In place of calculations or measurements, all entries below give a machine-learned model's estimate of what the named method would yield. Some random noise has been added.

Evaluating the work of separation for La(111) on Ti2N(101) (anti-rutile structure) with 9.7 B atoms per square nanometre where the two meet (remark: not checked against measurements) with estimated r2SCAN gives 2.7 J/m².
With estimated r2SCAN+rVV10, the work of separation (relaxed, with the impurity staying on whichever surface gives the lower energy) for Cd(0001) in contact with Al2O3(100) (β-gallia structure) across an interface containing 6.1e14 S atoms per square centimetre (remark: this method failed a lab check: a work of adhesion's change between two substrates) is 0.59 J/m2.
According to estimated r2SCAN+rVV10, the relaxed work of separation (impurity left on the energetically preferred surface) for Sn(100) on β-YF3-type YF3(010) with O impurities at 9.9e14 cm⁻² trapped beneath the film (remark: this method failed a lab check: a work of adhesion's change between two substrates) equals 0.5 J/m².
If you need the work of adhesion (energy per area to part the interface into relaxed surfaces, leaving the impurity where the energy is lower) for a film of Pd(001) on X2 oxyorthosilicate-type Y2SiO5(-111) with S at an areal density of 10.6 nm^-2 at the interface (remark: this method failed a lab check: a work of adhesion's change between two substrates), estimated r2SCAN+rVV10 gives about 0.7 J/m².
Here the work of separation after relaxation for Sn(100) on ZrO2(001) (tetragonal zirconia structure) with an amount of F equivalent to 0.31 ML trapped beneath the film (remark: this method failed a lab check: a work of adhesion's change between two substrates) is given by estimated r2SCAN+rVV10 as 1.1 J/m².
The interfacial work of separation (both surfaces relaxed, impurity retained by the one that binds it more strongly) obtained with estimated r2SCAN+rVV10 for Co(0001) on MgWO4(010) (wolframite structure) with 7.3e14 atoms/cm² of Cl where the two meet (remark: this method failed a lab check: a work of adhesion's change between two substrates) is 0.4 J/m2.
Method: estimated r2SCAN+rVV10; property: relaxed work of separation (impurity left on the energetically preferred surface); structure: an interface holding Cl at 1/4 monolayer coverage between Ni(111) and HfSiO4(100) (zircon structure) (remark: this method failed a lab check: a work of adhesion's change between two substrates); value: about 0.4 J/m².
For an overlayer of Y(0001) on Ta2C(01-11) (anti-CdI2 structure) with 7.2e14 Zr atoms per square centimetre at the buried interface (remark: not checked against measurements), estimated r2SCAN gives the interfacial work of separation as about 2.2 J/m².
According to estimated r2SCAN, the relaxed work of adhesion for the Cd(0001)-on-MoSi2(110) (molybdenum disilicide structure) interface carrying S impurities at 3.8e14 cm⁻² (remark: not checked against measurements) equals 0.4 J/m2.
For Cu(001) in contact with pseudobrookite-type Ta3N5(110) across an interface containing C at a coverage of 2/3 ML (remark: not checked against measurements), the relaxed work of adhesion expected from estimated r2SCAN is 0.0 J/m2.
Evaluating the relaxed work of separation (impurity left on the energetically preferred surface) for a layer of W(110) on a substrate of V-ended V3Si(001) (A15 structure) with F at an areal density of 6.9 nm^-2 sandwiched between them (remark: not checked against measurements) with estimated r2SCAN gives 1.0 J/m².
